Every entry in this file is a machine-learned estimate of what the listed functional would return, not a calculated or measured result. Some random noise has been added.

Method: ML-predicted r2SCAN; property: dopant segregation energy (best interface site relative to the semiconductor interior, negative if the interface is preferred); structure: a single Ni interstitial at the buried interface of amorphous Al2O3-covered Si3Ge(001) (remark: an idealized interface; a learned potential made the glass); value: -1.1 eV.
Within the ML-predicted r2SCAN approximation, the energy of segregation (dopant at the optimal interface site minus dopant in the semiconductor) for WGe2 on Si(111) with a single Zn interstitial at the interface (remark: an idealized interface) takes the value -1.30 eV.
If you need the segregation energy (minimum dopant energy over interface sites minus its energy within the semiconductor) for a single Mn interstitial where amorphous HfTiO4 meets Si(001) (remark: an idealized interface; a learned potential made the glass), ML-predicted r2SCAN gives about -0.1 eV.
Property: interface segregation energy (referenced to the dopant inside the semiconductor, negative if the best interface site attracts it); system: substitutional As on the Si site at the interface between Hf5Si3 and SiGe(110) (remark: an idealized interface); ML-predicted r2SCAN value: -1.9 eV.
Q: What is the ML-predicted r2SCAN best-site segregation energy for MgPd (relaxed from COD 1538006) on Si(111) with Ag at an interstitial site at the interface (remark: an idealized interface)? A: -1.55 eV.
Property: interfacial segregation energy (energy at the preferred interface site, taking the semiconductor interior as zero); system: the VGe2 (CrSi2 type)/SiGe(001) interface with Sb on the Si sublattice (remark: an idealized interface); ML-predicted r2SCAN value: -1.46 eV.
The predicted segregation energy (best interface site versus semiconductor bulk, negative values favour pile-up) for the S_i defect sitting between the Cr3Si film and the SiGe(001) surface (remark: an idealized interface), using ML-predicted r2SCAN, is -1.7 eV.
ML-predicted r2SCAN puts the energy of segregation (dopant at the optimal interface site minus dopant in the semiconductor) for an extra W atom between lattice sites at the boundary between Si(111) and a film of PtGa2 (remark: an idealized interface) at -2.2 eV.
